None of the values below was calculated or measured; each is a machine-learned estimate of what the named method would yield. Some random noise has been added.

We report the ML-r2SCAN interfacial segregation energy (energy at the preferred interface site, taking the semiconductor interior as zero) for Mg at a site normally held by Si at the boundary between SiGe(110) and a film of Y3Si5 (remark: an idealized interface) as about -2.02 eV.
In the case of a vacancy whose nearest neighbours include one Ga in Si (Fd-3m) after capturing the Na interstitial, the neutral-interstitial binding energy from ML-HSE06 is 2.58 eV.
Note that the ML-r2SCAN+rVV10 separation energy per unit area (after relaxation, impurity kept on the side that minimizes the energy) for In(101) bonded to TaN-ended ε-Fe2N-type Ta2N(-12-11) with 0.73 ML of B in between (remark: this method has passed no lab check, and failed one on pairs that react) is 1.64 J/m².
The predicted segregation energy (best interface site versus semiconductor bulk, negative values favour pile-up) for an interface between amorphous Al2O3 and Si3Ge(001) containing one P atom in place of a host Si atom (remark: an idealized interface; a learned potential made the glass), using ML-r2SCAN, is -0.4 eV.
In ML-HSE06, the cumulative binding energy associated with a vacancy with two Se and two Ge on neighbouring lattice sites in Si (Fd-3m) (remark: all defects neutral) is 6.3 eV.
Turning to an extra Ag atom between lattice sites at the interface between CrGe and Si(111) (remark: an idealized interface), the ML-r2SCAN interface segregation energy (lowest-energy interface site minus semiconductor bulk site) amounts to -1.08 eV.
The ML-HSE06 data give the defect-pair binding energy for the As_Si substitutional defect and As on the Si sublattice side by side in SiGe, ordered as zinc blende (the real alloy is random) (remark: all defects neutral) as about 0.5 eV.
The ML-r2SCAN+rVV10 result for the relaxed separation work (lower of the values for leaving the impurity on the film or on the substrate) of the interface between Au(111) and ZrO2(001) (baddeleyite structure) containing Cl at an areal density of 13.0 nm^-2 (remark: this method failed a lab check: a work of adhesion's change between two substrates) is 0.8 J/m2.
With exchange and correlation described by ML-HSE06, the neutral-pair binding energy for zircon, ZrSiO4 with one In atom in place of a host Si atom sitting right next to substitutional Cl on the O site is 6.04 eV.
Within the ML-r2SCAN approximation, the bulk-to-interface segregation energy for Ge on a host lattice site at the buried interface of PdSi-covered Si(110) (remark: an idealized interface) takes the value about 0.51 eV.
For reference, the ML-HSE06 pairwise binding energy for substitutional Br on the Ge site paired with substitutional Cu on the Ge site at nearest-neighbour distance in Ge (Fd-3m) (remark: all defects neutral) is about 2.2 eV.
With the ML-r2SCAN+rVV10 functional, the relaxed interfacial work of separation for Cu(111)/Zr-ended aluminium diboride-type ZrB2(0001) with Cl at an areal density of 13.2 nm^-2 between film and substrate (remark: this method has passed no lab check, and failed one on pairs that react) works out to 0.6 J/m2.
With ML-HSE06, the cumulative binding energy for the vacancy-centred ZnAl3V cluster in Si (remark: all defects neutral) is 4.77 eV.
